Neural-network predictions for materials that may not exist (not first-principles results)

With ML-r2SCAN and r2SCAN+rVV10, we obtain for Bi2WO7 [Pc] a static dielectric constant ε$_0$ of 34.9.